Machine-learning estimates, not calculations

At the ML-r2SCAN level, N on the O site paired with a O vacancy in the +3 charge state in HfO2 (monoclinic) shows a kinetic barrier to long-range diffusion of 2.03 eV.
At the ML-predicted r2SCAN level, Mn_C bound to a nearest-neighbour C vacancy carrying total charge +2 in SiC (3C) shows a migration barrier of 5.9 eV.